Surrogate-model predictions for materials that may not exist (not calculations)

compound & space group & system & method & remark & ionization energy [eV] \\
\hline
ZnNbF6(100) slab & P4_2/m, tetragonal & from the bulk band edges & ML-HSE06 & - & 6.97 \\
Ba3P2Te6 & R-3c & (11-20) surface, from the bulk band edges & ML-HSE06 & - & 4.36 \\
Cr3Ti2WO16 & P21/m & (101) surface, from the bulk band edges & ML-r²SCAN+rVV10 & - & 8.94 \\
Rb3AsO4(100) slab & Pnma, orthorhombic & from the bulk band edges & ML-r2SCAN & - & 5.14 \\
Na6O(SeO4)2(110) slab & Fm-3m, cubic & from the bulk band edges & ML-r2SCAN & - & 5.05 \\
Bi3PS6(130) slab & Cmc2_1, orthorhombic & from the bulk band edges & ML-r²SCAN+rVV10 & - & 5.60 \\
LaScO3(01-12) slab & R-3c, rhombohedral & from the bulk band edges & ML-HSE06 & - & 5.36 \\
SrZrN2(100) slab & Pnma, orthorhombic & from the bulk band edges & ML-HSE06 & - & 3.07 \\
Dy2O2(SiN2) & P-3m1 & (20-21) surface, from the bulk band edges & ML-HSE06 & 4f levels left out & 5.49 \\
La2Hf2NbAsO12(221) slab & C2/c, monoclinic & from the bulk band edges & ML-r²SCAN+rVV10 & - & 7.11 \\
Au3IBr2 & Pbcn & (311) surface, from the bulk band edges & ML-HSE06 & - & 6.34 \\
CdMn4Se5(100) slab & I-4m2, tetragonal & from the bulk band edges & ML-HSE06 & - & 6.60 \\